Learned estimates of DFT results (not first-principles results)

Q: What does ML-DFT (r2SCAN) give for Tl3CoMn3Se8 (thallium cobalt manganese selenide) (#166)?
A: The ρλ along the most favorable axis is 34.0 ×10⁻¹⁶ Ω m².